ML-r²SCAN gives a La6In5Al(121) slab (space group Immm) a work function Φ of 3.18 eV.

ML-r²SCAN predicts that the (211) surface of Ho2Rh3Ge5 (space group Ibam) has a work function Φ of 4.17 eV.

ML-r²SCAN gives an YCoIn(20-1) slab (space group C2/m) a work function Φ of 3.38 eV.

ML-r²SCAN gives a Sc4S2Se(10-11) slab (space group R-3m) a work function Φ of 3.24 eV.